Estimates, from a fitted model

For each compound: ML-estimated average atomic volume [Å³/atom]; ML-estimated hardness [GPa]
In2PtBr6 is 31.6, 0.93
Rh₂C₄S₅F₁₂ is 15.97, 2.03
K₂SiSe₃ (C2/m) is 30.7, 1.00
Yb₂SeS₄O₁₄ is 14.63, 4.28
Cd₅Si is 21.2, 1.33
CsCe₅B₂Br₁₀ is 31.5, 1.86
DyMgZn2 is 20.0, 2.48
AlHS₂ is 18.56, 2.95
RbFePO₄F is 14.22, 4.80
Ti2Mn6V6Cd2O27 is 12.56, 5.8
Ti₂Fe₁₂P₇ is 11.54, 10.6
TaAgGe₃O₉ is 14.10, 7.1
La₀.₉₅KGd₀.₀₅Te₂ is 38.2, 1.13
TlBi(SbS3)2 (R-3) is 25.3, 0.92
BaGa₂O₄ is 15.55, 5.9
Co0.66Zn0.34Fe2O4 is 10.57, 8.7